Please note that all values here are machine-learned estimates of the indicated method's results, not actual calculations or measurements. Some random noise has been added.

For a system consisting of the Cu3Au(111)-on-Al-ended 211 MAX-type Ti2AlN(0001) interface carrying N at a dose of 8.1e14 cm^-2 (remark: not checked against measurements), the ML-predicted r2SCAN interfacial work of separation (both surfaces relaxed, impurity retained by the one that binds it more strongly) is about 1.5 J/m².
System: a pair of adjacent defects in bixbyite Y2O3 comprising an extra Al atom between lattice sites and In on the Y sublattice; functional: ML-predicted HSE06; pairing energy (isolated neutral defects minus neutral pair, positive if bound): 1.5 eV.
Question: For Fe(110)/Zr-ended ZrB2(0001) (aluminium diboride structure) with a sheet density of 3.8e14 F atoms per cm² between film and substrate (remark: not checked against measurements), what is the impurity-modified work of separation in ML-predicted r2SCAN? Answer: about 2.3 J/m2.
Note that the ML-predicted HSE06 pair binding energy (energy of the isolated neutral defects minus that of the neutral pair) for an extra Cu atom between lattice sites adjacent to the Zn interstitial in bulk 2H-WSe2 is 0.30 eV.
As for Y substituting for Ce and substitutional Te on the O site in adjacent positions in the fluorite CeO2 lattice, the binding energy (drop in energy from two distant neutral defects to one neutral pair) with ML-predicted HSE06 comes out at 0.79 eV.
Estimated relaxed work of separation for the interface between Sc(0001) and In2O3(110) (bixbyite structure) containing a sheet density of 1.2e15 B atoms per cm² (remark: this method failed a lab check: a work of adhesion's change between two substrates) (ML-predicted r2SCAN+rVV10): about 4.7 J/m2.
At the ML-predicted r2SCAN level, the best-site segregation energy for Mg substituting for Si at an interface site in the Cr/Si(001) stack (remark: an idealized interface) is about -3.0 eV.
ML-predicted r2SCAN | WNi4 (relaxed from COD 1523560) on Si(110) with a substitutional Zn atom at the interface (remark: an idealized interface) | minimum segregation energy (interface minus semiconductor interior, at the most favourable site) | -1.8 eV
For a complex of one Sr atom in place of a host Si atom and a single Be atom replacing Si at nearest-neighbour separation in silicon, the ML-predicted HSE06 binding energy (neutral pair relative to its separate neutral parts, positive if bound) is 2.06 eV.
For an overlayer of Ag(001) on β-gallia-type Ga2O3(100) with 4.3e14 atoms/cm² of Mn at the buried interface (remark: not checked against measurements), the relaxed work of separation (cost per unit area of detaching the film, with the impurity on the more favourable face) at the ML-predicted r2SCAN level of theory is 0.8 J/m².
The neutral-pair binding energy (positive when the pair is more stable than its separate neutral parts) for the nearest-neighbour configuration of Cu substituting for Si and interstitial Cu in silicon, according to ML-predicted HSE06, is 1.91 eV.
